# Predictions of a model fitted to DFT (not calculations)

ML-DFT (r2SCAN) run on Ta3Si2Ir3Ru2W6 in P321 finished: predicted band gap Eg = 0.00 eV
ML-r2SCAN+rVV10 run on amorphous gallium-germanium-selenium (31 at.% Ga, 43 at.% Ge and 26 at.% Se) (remark: a learned potential made the glass) finished: density = 5.10 g/cm³
ML-r2SCAN+U run on Ag2SnF8 in C2/m finished: E_f = -1.90 eV per atom
ML-DFT (r2SCAN) run on Pd3Ga2V4(010) surface in Pmmn finished: WF = 4.53 eV